Estimates, from a fitted model

# ML-estimated E_g [electron volts]; ML-estimated volume per atom [Å³]; ML-estimated bulk modulus B [GPa]; ML-estimated Debye temperature [K]; ML-estimated thermal conductivity [W m⁻¹ K⁻¹]
Ba2TiO3F2 = 3.49 16.07 73 318 2.13
KGaGe2S6 = 3.21 23.9 26.9 252 1.25
Al8K2Se13 = 3.33 26.3 23.9 215 1.27
Ba1.36Sr0.64ZnWO6 = 3.61 13.24 133 351 2.19
MoS0.56Se1.44 = 1.63 19.39 51 273 24.1
Ga0.8In0.2Se2Ag = 1.66 24.9 51 193 0.66
Cr6Ni3Pd2S16 = 0.53 16.40 75 342 2.49
BaZr0.97Hf0.03O3 = 4.80 14.72 156 541 6.2
Eu0.98Gd0.02O = 1.04 16.98 109 344 2.44
CsBaPS3 = 3.49 30.8 21.9 176 0.71
Ba4NbRhO8 = 1.95 15.86 103 345 1.17
Ca0.97Mg0.03CO3 = 6.96 11.73 72 502 2.35
Ba2MgTe3 = 2.63 37.0 32.6 175 1.08
Hf0.99Mn0.01S2 = 2.02 22.3 38.4 230 7.3
Sr3SiGeO3 = 1.76 20.4 63 357 1.61
SrCr2S4 = 1.42 19.70 75 335 2.41
As1.88P0.12O3 = 4.03 15.71 20.9 254 1.74
CdSc2O4 = 4.60 12.75 171 486 7.2
BaPtP2O8 = 2.53 13.54 61 343 3.36
InAs0.67Sb0.33 (F-43m) = 0.16 29.9 56 230 8.7
orthorhombic CrSe0.5S0.5Br (#59) = 1.37 22.9 18.6 224 3.62
Li2BeSnSe4 = 2.25 22.7 39.8 262 3.43
orthorhombic As0.6P0.4 (#64) = 0.14 21.3 29.9 230 13.0
Ge0.41Pb0.59Se0.9S0.1 = 0.82 26.5 38.8 173 0.435